Machine-learning estimates, not calculations

{"formula": "HfO2", "sg": "Pca21", "case": "Sc on Hf's site next to Si on Hf's site", "xc": "estimated DFT-HSE06", "remark": "shallow levels aren't counted", "transition level above valence band (-1/-2) [eV]": 5.1}